Crystal & Space group & Theory & Result \\
\hline
LiBSe$_2$ & #122 & ML-r²SCAN & average linear thermal expansion coefficient at room temperature 11.5 ppm/°C \\
V$_2$FeAl & #225 & ML-r²SCAN & average linear thermal expansion coefficient at room temperature 9.5 ppm/°C \\
NpTaSi3Au & P4/m & ML-r²SCAN & average linear thermal expansion coefficient at room temperature 9.4 ppm/°C \\
LiGaCl$_4$ & #14 & ML-r2SCAN, quasi-harmonic to first order & direction-averaged linear expansion coefficient α$_L$(300 K) computed with the r2SCAN functional 35.2 ppm/°C \\
ScNb$_3$O$_6$ & #182 & ML-r2SCAN, quasi-harmonic to first order & direction-averaged linear expansion coefficient α$_L$(300 K) computed with the r2SCAN functional 5.9 ppm/°C \\
Ba3MgSnPd & P-62m & ML-r²SCAN & average linear thermal expansion coefficient at room temperature 17.9 ppm/°C \\
Mn$_3$Al$_6$In$_3$Mo$_5$O$_{24}$ & #74 & ML-r2SCAN, quasi-harmonic to first order & direction-averaged linear expansion coefficient α$_L$(300 K) computed with the r2SCAN functional 5.3 ppm/°C \\
Na$_2$Pd$_2$Sb & #15 & ML-r2SCAN, quasi-harmonic to first order & direction-averaged linear expansion coefficient α$_L$(300 K) computed with the r2SCAN functional 20.9 ppm/°C \\
Ac$_2$Al$_2$Te$_3$S$_3$ & P6$_3$/mmc, no. 194 & ML-r2SCAN+rVV10, quasi-harmonic to first order & direction-averaged linear expansion coefficient α$_L$(300 K) computed with the r2SCAN functional 10.5 ppm/°C \\
Ni2HgAg & I41/acd & ML-r2SCAN, quasi-harmonic to first order & direction-averaged linear expansion coefficient α$_L$(300 K) computed with the r2SCAN functional 18.4 ppm/°C \\
Mg$_2$TiO$_4$ & #4 & ML-r2SCAN, quasi-harmonic to first order & direction-averaged linear expansion coefficient α$_L$(300 K) computed with the r2SCAN functional 9.5 ppm/°C \\
SrSc$_4$N$_5$ & #87 & ML-r2SCAN, quasi-harmonic to first order & direction-averaged linear expansion coefficient α$_L$(300 K) computed with the r2SCAN functional 10.3 ppm/°C \\